ML estimates.

Formula, Symmetry, Method, Result
Zn3Zr4Mo3O20, P2/c, "ML-HSE06, on the structure from r²SCANh", high-frequency dielectric constant (HSE06) 4.53
AlTi3O8, P-1, "ML-HSE06, on the structure from r²SCAN+U", clamped-ion dielectric permittivity ε(∞) 5.34
Pr3NbO7, Cmcm, ML-HSE, clamped-ion dielectric permittivity ε(∞) 4.36
ordered Ba0.5Ca0.5TiO3, Cmcm, ML-HSE, clamped-ion dielectric permittivity ε(∞) 4.94
SrYAgSe3, Cmcm, ML-r²SCANh, clamped-ion dielectric permittivity ε(∞) 6.32
Ba3MgAs2O9, P63/mmc, ML-r²SCAN, electronic part of the relative permittivity at the r²SCAN level 3.53
RbLiSnO2, Pmna, ML-r²SCAN, electronic part of the relative permittivity at the r²SCAN level 3.63
RbScCl3·2H2O, Pcca, ML-r²SCAN+U and HSE06, clamped-ion dielectric permittivity ε(∞) 2.55